Estimated by a model fitted to DFT

ML-estimated DFT-HSE06 gives C on O's site next to La on Si's site in Si2N2O (Cmc21) a binding energy of the complex (energy cost of separating the pair) for C_O[+] + La_Si[+] -> (C_O–La_Si)[2+] of 2.35 eV.
ML-DFT-HSE06 gives a Be interstitial neighboring O-site I in monoclinic zirconium oxide a binding energy of the complex (energy cost of separating the pair) for I_O[-] + Be_i[2-] -> (I_O–Be_i)[3-] of 0.52 eV.
ML-DFT-HSE06 predicts that a vacant Hf site neighboring a Hf-on-O antisite in monoclinic hafnium dioxide (P2_1/c) has a binding energy of the complex (energy cost of separating the pair) for Hf_O[2+] + Va_Hf[4-] -> (Hf_O–Va_Hf)[2-] of 5.06 eV.
ML-estimated DFT-HSE06 gives Ge-site Zn neighboring Ge-site Sb in argutite (germanium oxide) a binding energy of the complex (energy cost of separating the pair) for Fermi level in the middle of the gap of 0.95 eV.